Machine-learning estimates, not calculations

Within surrogate r²SCAN+rVV10, hexagonal Mg(10-11)/C15 PrMg2(100) is found to have a W_sep of 1.63 J/m^2.

cubic HfC(100)/tetragonal SnO2(110) was studied in surrogate r²SCAN+rVV10 (remark: this method failed a lab check: work of separation), where its W_sep equals 1.53 J/m^2.

Within surrogate r²SCAN+rVV10, tetragonal TiAl(101)/hexagonal MoSe2(0001) (remark: this method failed a lab check: work of separation) is found to have a W_sep of 0.98 J/m^2.

C49 ZrSi2(001)/tetragonal TiGa3(112) was studied in surrogate r²SCAN+rVV10, where its W_sep equals 2.35 J/m^2.

Au(001) deposited on polar orthorhombic hafnia-structured ZrO2(110) was studied in surrogate r²SCAN+rVV10 (remark: this method failed a lab check: a work of adhesion's change between two substrates), where its W_sep equals 1.04 J/m^2.

rhombohedral CuGaO2(01-12)/rhombohedral KYS2(10-14) was studied in surrogate r²SCAN+rVV10, where its W_sep equals 0.69 J/m^2.

Within surrogate r²SCAN+rVV10, C49 ZrSi2(010)/cubic LuMg(110) is found to have a W_sep of 3.3 J/m^2.

Within surrogate r²SCAN+rVV10, P63/mmc Hf3Al3C5(0001) on I41/a BaMoO4(101) (remark: this method failed a lab check: work of separation) is found to have a W_sep of 1.53 J/m^2.

C2/m CuAl(001) on F-43m CuI(100) was studied in surrogate r²SCAN+rVV10 (remark: this method failed a lab check: work of separation), where its W_sep equals 1.25 J/m^2.

R-3m RbLaO2(10-14) on P63/mmc MoSe2(0001) was studied in surrogate r²SCAN+rVV10, where its W_sep equals 0.43 J/m^2.

Within surrogate r²SCAN+rVV10, tetragonal CoPt(101)/proustite Ag3AsS3(11-20) (remark: this method failed a lab check: work of separation) is found to have a W_sep of 1.72 J/m^2.

Within surrogate r²SCAN+rVV10, fcc Pd(100)/hexagonal NiAs(10-11) is found to have a W_sep of 3.25 J/m^2.